| Compound | Method | Remark | Electron barrier height [eV] |
|---|---|---|---|
| Ta₅Si₃/ZnTe(110) Schottky junction | ML-r2SCAN with HSE06 band edges | this method failed a lab check | 1.02 |